Estimates, from a fitted model

For each compound: ML-estimated band-gap energy [eV]; ML-estimated thermal conductivity [W/mK]; ML-estimated formation enthalpy [eV/atom]; ML-estimated Debye temperature [K]
Cu₀.₇₈Al₀.₂Ga₀.₈Se₂: 1.79 2.59 -0.66 260
Er4Sn(SeO)4: 1.25 1.63 -2.67 270
TbAl₄SbS₉: 2.52 0.92 -1.29 290
InP₀.₇₃Sb₀.₂₇: 0.86 9.1 -0.28 260
Ag₀.₉₈Au₀.₀₂CrSe₂: 0.51 0.51 -0.52 170
Ho₂Rb₂Yb₁₄S₂₅: 1.99 1.41 -2.17 250
Al0.02In0.98Se: 1.32 5.5 -0.62 170
InO₆SbCa₀.₈Sr₁.₂: 3.98 2.60 -2.53 480
BeAs₂: 1.22 22.0 -0.25 420
GaSe₀.₉Te₀.₁: 1.95 7.4 -0.81 210
RuRbF₅: 1.85 1.20 -2.32 220
GaSCl (Pnnm): 3.86 2.14 -1.16 210
Sn₃MgK₂Se₈: 1.89 0.74 -0.82 160
LuCa₄B₃Te₁₀: 1.29 0.86 -0.90 180
SnBaLi₂O₄: 4.31 2.86 -2.38 390
As₀.₂₅Re₀.₇₅Se₆IF₆: 1.61 0.76 -1.10 140